Estimates, from a fitted model

The ML-estimated electron affinity of Ca0.95Ge0.05Te is usually quoted as 3.57 eV.
The ML-estimated energy gap of Cd0.96AgSn0.04AsS3 is usually quoted as 2.11 eV.
The ML-estimated energy gap of Dy2S2Te is usually quoted as 2.02 eV.
The ML-estimated volume per atom V₀ of Fe1.9Ni0.1SiO4 is usually quoted as 11.16 Å³/atom.